Machine-learning estimates, not calculations

Calculations on the In(110)/ScAlO3(100) interface with estimated r2SCAN+rVV10 (remark: this method failed a lab check: work of separation) yield a work of separation of 0.87 J/m².

With estimated r2SCAN+rVV10, we obtain for P63/mmc Co(0001) on Fm-3m VN(100) a work of separation of 2.88 J/m².

With estimated r2SCAN+rVV10, we obtain for Tl(0001) on TiO2(101) (anatase structure) (remark: this method failed a lab check: a work of adhesion's change between two substrates) a work of separation of 0.5 J/m².

With estimated r2SCAN+rVV10, we obtain for the Y5Ge3(0001)/Li(110) interface a work of separation of 1.41 J/m².

Calculations on the Co2FeGa(111)/YZn(110) interface with estimated r2SCAN+rVV10 yield a work of separation of 3.79 J/m².

With estimated r2SCAN+rVV10, we obtain for the LaSb(100)/β-W(100) interface a work of separation of 2.44 J/m².

Calculations on Pnma Ni2Si(001) on Fm-3m PbF2(110) with estimated r2SCAN+rVV10 (remark: this method failed a lab check: work of separation) yield a work of separation of 0.84 J/m².

With estimated r2SCAN+rVV10, we obtain for the TiRu(111)/rhombohedral Ga2O3(01-12) interface (remark: this method failed a lab check: work of separation) a work of separation of 3.17 J/m².

With estimated r2SCAN+rVV10, we obtain for the PtGe2(110)/ThRh3(100) interface a work of separation of 4.33 J/m².

With estimated r2SCAN+rVV10, we obtain for the Fe(110)/TaN(10-10) (P-62m) interface a work of separation of 4.12 J/m².

With estimated r2SCAN+rVV10, we obtain for the Ar(111)/PdS(101) interface a work of separation of 0.15 J/m².

With estimated r2SCAN+rVV10, we obtain for the Cu(110)/Ta2C(01-11) interface a work of separation of 3.28 J/m².

Calculations on the Nb3S4(11-20)/ZrPtGe(001) interface with estimated r2SCAN+rVV10 yield a work of separation of 1.39 J/m².

Calculations on Im-3m Na(111) on Im-3m Ta(111) with estimated r2SCAN+rVV10 yield a work of separation of 1.37 J/m².

With estimated r2SCAN+rVV10, we obtain for Ca(001) on BaO-ended BaTiO3(001) (cubic perovskite structure) (remark: this method failed a lab check: a work of adhesion's change between two substrates) a work of separation of 0.56 J/m².

Calculations on the CuAl2(110)/V3B4(112) interface with estimated r2SCAN+rVV10 yield a work of separation of 3.04 J/m².